A fitted model's guesses for known or invented materials.

When Be₂PdBr₆ [Pmna] is calculated with ML-DFT (r2SCAN), the modulus of rigidity is 4.5 GPa.

When NiCu₂WO₆ [R3] is calculated with ML-DFT (r2SCAN), the effective mass of electrons is 5 m0.

When the (021) surface of CoFe₃ [Pmma] is calculated with ML-DFT (r2SCAN), the vacuum work function is 4.2 eV.

We ran ML-r²SCAN+rVV10 on Sn(NH₃)CN [Pbcm] and found that its effective mass (holes) is 0.9 m0.

When Se₀.₅₂Sb₀.₂₃Ge₀.₁₇Si₀.₀₈ glass is calculated with ML-r²SCAN+rVV10 (remark: a learned potential made the glass), the gravimetric density is 4.7 g cm⁻³.

When Al₆V₄Ga₃Si₂C [Fd-3m] is calculated with ML-DFT (r2SCAN), the α_V/3 at 300 K is 11 ppm/°C.

We ran ML-r²SCAN with hybrid band edges on the a-Ta₀.₉Al₀.₁O₂.₄/1L MoS₂ interface (remark: a learned potential made the glass; this method failed a lab check) and found that its ΔE_c (Ta₀.₉Al₀.₁O₂.₄ relative to MoS₂) is 1.2 eV.

When the (0001) surface of Ag₄F [R-3m] is calculated with ML-DFT (r2SCAN), the surface energy per unit area is 0.6 J m⁻².